Properties predicted by machine learning for real and hypothetical materials

With ML-r2SCAN meta-GGA, we obtain for Hf5RhNO2 (P3m1) a plasma frequency of 2.92 eV.
Calculations on Dy2Ir2In (P4/mbm) with ML-r2SCAN meta-GGA yield a plasma frequency of 3.64 eV.
With ML-r2SCAN meta-GGA, we obtain for Ti3Rh2Zn (P4/mmm) a plasma frequency of 3.81 eV.
With ML-r2SCAN+rVV10, we obtain for silicon sesquitelluride (Si2Te3) (P-31m) a plasma frequency of 2.86 eV.